| formula | space group | system | method | remark | result |
|---|---|---|---|---|---|
| Sc6FeP2Se3 | C2/m | - | ML-DFT (r2SCAN) | - | formation energy -1.49 eV/atom |
| amorphous Sb33Si35Se32 | - | - | ML-r2SCAN+rVV10 | a learned potential made the glass | density 4.39 g/cm³ |
| TiSn7 | Im-3m | - | ML-PBEsol+SOC | - | phonon-limited resistivity at 300 K 45.1 μΩ cm |
| amorphous silicon magnesium yttrium oxide (Mg/(Si+Mg+Y) = 0.15, Y/(Si+Mg+Y) = 0.06) | - | - | an ML model of a learned potential | - | density 2.45 g/cm³ |
| Pb (001)/Hf-terminated SrHfO3 (010) (orthorhombic perovskite type) interface | - | - | ML-r2SCAN+rVV10 with HSE06 band edges | - | electron barrier 2.48 eV |
| 1L-PtS2 contacted by VTe2 | - | - | ML-r2SCAN+rVV10 | - | unrelaxed work of separation 0.29 J/m² |
| RuSi64 | P-43m | (331) surface | ML-DFT (r2SCAN) | - | surface energy 1.58 J/m2 |
| cubic Mg6ZrS8 | Fm-3m, no. 225 | - | ML-DD-RSH-CAM with spin-orbit coupling | - | predicted band gap 3.56 eV |
| monoclinic TlGePH3I3 | Cc, no. 9 | carriers: holes | ML-HSE06 with spin-orbit coupling where it matters, averaged at 300 K, over all directions | - | mean hole mass in HSE06 0.44 mₑ |
| monoclinic hafnium oxide | P21/c, no. 14 | point defect S_O | an ML model of the study of a defect (r2SCAN, against HSE06's band edges) | further charges may be stable | defect's formation energy in mid-gap, under the growth that favours it 2.15 eV |
| monoclinic Er4Mg3Si2 | P2/m, no. 10 | (131) surface plane | ML-DFT (r2SCAN) | - | surface energy 1.06 J/m2 |
| 1L-WSi2N4 contacted by PtTe | - | - | ML-r2SCAN+rVV10 | - | unrelaxed work of separation 0.30 J/m² |
| R-3 MgTiO3(01-12) on Fm-3m RbI(110) | - | - | ML-r2SCAN+rVV10 with HSE06 band edges | - | valence offset (film less substrate) -1.12 eV |
| orthorhombic Sc3Sb2As | Immm, no. 71 | Sc hopping between interstitial positions, path: the easiest | ML-r2SCAN on a learned potential's paths | - | migration barrier 1.08 eV |
| Ca5PtO6 | P21/c | - | ML-DFT (r2SCAN) | - | formation energy -2.73 eV/atom |
| triclinic Ca3VPO8 | P-1, no. 2 | - | ML-HSE06 with spin-orbit coupling where it matters, over all directions | - | mean electron effective mass 13.0 m_e |